Rough figures, taken from calculations and perturbed at random

{"formula": "4H-SiC", "sg": "P63mc", "case": "substitutional As on the Si site directly beside Be occupying one Si site", "xc": "approximate HSE06", "neutral-state association energy [eV]": 4.1}
{"formula": "silicon", "case": "S atom occupying a Si site paired with Zn replacing a Si atom", "xc": "approximate HSE06", "neutral complex dissociation energy [eV]": 3.19}
{"formula": "monoclinic HfO2", "case": "Nb_Hf-N_i pair", "xc": "approximate HSE06", "remark": "Nb_Hf–N_i can rearrange into a lower defect; N_i can rearrange into a lower defect", "charge-conserving binding energy for Nb_Hf(+1) + N_i(-1) → Nb_Hf–N_i(0) [eV]": 0.9}
{"formula": "wurtzite GaN", "case": "substitutional Cd on the Ga site as a nearest neighbour of Ca on the Ga sublattice", "xc": "approximate HSE06", "location of ε(-1/-2) above the valence band edge [eV]": 1.02}
{"formula": "alpha-quartz SiO2", "sg": "P3221", "case": "F_i interstitial beside a P_Si substitution", "xc": "approximate HSE06", "remark": "P_Si–F_i(0) is lower with its parts further apart; F_i can rearrange into a lower defect", "neutral binding energy [eV]": 5.08}
{"formula": "SiGe, ordered as zinc blende (the real alloy is random)", "case": "one P atom in place of a host Ge atom with the As_Si substitutional defect as its nearest neighbour", "xc": "approximate HSE06", "remark": "As_Si–P_Ge(+2) can rearrange into a lower defect; As_Si–P_Ge can rearrange into a lower defect", "energy released by the reaction As_Si(+1) + P_Ge(+1) → As_Si–P_Ge(+2) [eV]": -1.1}
{"formula": "monoclinic ZrO2", "sg": "P21/c", "case": "vacancy on the O sublattice next to Si on the Zr sublattice", "xc": "approximate HSE06", "charge-neutral pair binding energy [eV]": 0.92}
{"formula": "Hf0.5Zr0.5O2 in hafnia's polar orthorhombic form, with Hf and Zr in alternate (001) planes", "case": "Al on Zr's site next to W on Hf's site", "xc": "approximate HSE06", "-1/-2 thermodynamic level (from VBM) [eV]": 4.86}
{"formula": "ZnTe", "case": "H interstitial in charge state +1, zinc-blende", "xc": "approximate r2SCAN", "rate-limiting migration barrier (in all three dimensions) [eV]": 1.25}
{"formula": "AlN", "sg": "P63mc", "case": "interstitial Li [+1], wurtzite", "xc": "approximate r2SCAN", "migration barrier (along [0 0 1]) [eV]": 1.79}
{"formula": "α-Ge", "case": "In_Ge substitutional defect in the first coordination shell of one S atom in place of a host Ge atom", "xc": "approximate HSE06", "neutral-state association energy [eV]": 1.21}
{"formula": "β-Si3N4", "case": "first-neighbour pair formed by substitutional B on the Si site and C substituting for Si", "xc": "approximate HSE06", "location of ε(0/-1) above the valence band edge [eV]": 1.5}
{"formula": "corundum (Al2O3)", "case": "N at an O site paired with a vacant Al site", "xc": "approximate HSE06", "remark": "N_O–v_Al can rearrange into a lower defect; v_Al can rearrange into a lower defect", "pair binding energy (N_O(0) + v_Al(0) → N_O–v_Al(0)) [eV]": 3.65}
{"formula": "β-Ga2O3", "case": "nearest-neighbor pair of the O vacancy and Mg at a Ga site", "xc": "approximate HSE06", "energy released by the reaction Mg_Ga(-1) + v_O(+2) → Mg_Ga–v_O(+1) [eV]": 0.8}
{"formula": "α-quartz GeO2", "case": "nearest-neighbour pair of the Al-on-Ge substitution and Si on the Ge sublattice", "xc": "approximate HSE06", "complex binding energy with E_F at the host's own trapped hole's level [eV]": 0.02}
{"formula": "bixbyite In2O3", "case": "Ni on interstitial sites, q = +2, unpaired electrons: 2", "xc": "approximate r2SCAN", "migration energy (in all three dimensions) [eV]": 1.64}